Crystal; Symmetry; Functional; Result
triclinic Fe2BiBO6; P-1; ML-r²SCAN; electronic permittivity by r2SCAN 5.71
orthorhombic scandium indium oxide Sc3InO6; Cmc21; ML-r²SCAN; electronic permittivity 4.66
In3AlP4; Pmn21; ML-HSEsol; electronic permittivity 8.5
trigonal Cs2Sr2SbAsO6; P3; ML-HSE06; electronic permittivity 3.00